Surrogate-model predictions for real and hypothetical materials (not calculations).

ML-r2SCAN+rVV10 predicts that amorphous SiLiOx (Si:Li = 66:34) (remark: a learned potential made the glass) has a ΔE_f of -2.9 eV atom⁻¹.